Machine-learning estimates (not first-principles results):

1. ZrNbSe2 [P-6m2], (10-11) surface: ML-r²SCAN surface energy 1.06 J/m²
2. Y4O4Se3 [Amm2, orthorhombic], (010) slab: ML-r2SCAN+U+rVV10 ionization potential 4.81 eV
3. Tl2Te5S13 [P-1]: ML-r2SCAN+rVV10 shear modulus 9.0 GPa
4. amorphous Ge45Sb55: ML-r²SCAN (remark: a learned potential made the glass) static dielectric constant 31.1